# Approximate values from a learned model for possibly hypothetical materials (not simulated directly)

ML-r2SCAN with HSE06 band edges predicts that a Hf vacancy (V$_{\mathrm{Hf}}$) in GeHf$_{3}$O$_{8}$ (P1, triclinic) (remark: further charges may be stable) has an acceptor ionization energy (0/-) of 1.6 eV.
ML-DFT (r2SCAN) predicts that the BiPd$_{2}$Sr(0001) surface (R$\bar{3}$m, rhombohedral) has an electron work function of 2.0 eV.
ML-r2SCAN+rVV10 predicts that Ge$_{2}$SnY$_{2}$ (P4/mbm, tetragonal) has an estimated VBM–CBM gap of 0.0 eV.
ML-r2SCAN+rVV10 predicts that Tl(0001)/LiTaO$_{3}$(10$\bar{1}$0) (lithium niobate type) (remark: this method failed a lab check) has an ideal work of separation (W$_{sep}$) of 0.4 J/m².
ML-r2SCAN with hybrid band edges predicts that amorphous Ga0.9Dy0.1O1.5 on Ga2AsP (remark: a learned potential made the glass; this method failed a lab check; 4f levels left out) has a conduction band offset (CBO, Ga$_{0.9}$Dy$_{0.1}$O$_{1.5}$ relative to Ga$_{2}$AsP) of -0.2 eV.
ML-DFT (r2SCAN) predicts that Pt33Te31 (R3m) has a shear modulus μ of 23 GPa.
ML-DFT (r2SCAN) gives a-Hf–Al–Sc–Si–O (14.5 at.% Hf, 11.6 at.% Al, 6.2 at.% Sc, 4 at.% Si and 63.7 at.% O) (remark: a learned potential made the glass) a static k value of 14.
ML-DFT (r2SCAN) predicts that Y$_{2}$Mo$_{3}$O$_{12}$ (yttrium molybdate) (P$\bar{4}$2$_{1}$m, tetragonal) has a high-frequency dielectric constant ε$_{∞}$ (r2SCAN) of 3.2.
ML-DFT (r2SCAN) gives Y4CaMo3O16 (P2/c) an estimated VBM–CBM gap of 3.0 eV.
ML-DFT (r2SCAN) gives Ba2CoAuN (P4/mmm) an unscreened plasma frequency of 2.9 eV.
ML-DFT (r2SCAN) predicts that amorphous Fe43Ni48Al9 (remark: a learned potential made the glass; the modulus is about 15% above a fully relaxed glass's) has a Young modulus of 135 GPa.
ML-DFT (r2SCAN) gives Cr2RhB2 (Immm) an estimated VBM–CBM gap of 0.0 eV.